According to ML-r2SCAN meta-GGA, monoclinic LaAlV2O8 (#14) (300 K) has a lattice contribution to the thermal diffusivity of 0.91 mm²/s.
According to ML-r2SCAN meta-GGA, tetragonal NaLi2PS4 (#121) (300 K) has a lattice contribution to the thermal diffusivity of 0.83 mm²/s.
At the ML-r2SCAN meta-GGA level, tetragonal HgRa2F6 (#121) (300 K) shows a lattice contribution to the thermal diffusivity of 0.76 mm²/s.
At the ML-r2SCAN meta-GGA level, trigonal AgPbBiTe3 (#156) (300 K) shows a lattice contribution to the thermal diffusivity of 0.51 mm²/s.
At the ML-r²SCAN+rVV10 level, orthorhombic RbNbOCl4 (#41) (300 K) shows a lattice contribution to the thermal diffusivity of 0.60 mm²/s.
At the ML-r2SCAN meta-GGA level, tetragonal Ag3TaTe4 (#121) (300 K) shows a lattice contribution to the thermal diffusivity of 0.67 mm²/s.
At the ML-r2SCAN meta-GGA level, monoclinic Cs3GaO3 (#12) (300 K) shows a lattice contribution to the thermal diffusivity of 0.49 mm²/s.
At the ML-r²SCAN+rVV10 level, monoclinic Ra3B2As4 (#15) (300 K) shows a lattice contribution to the thermal diffusivity of 0.71 mm²/s.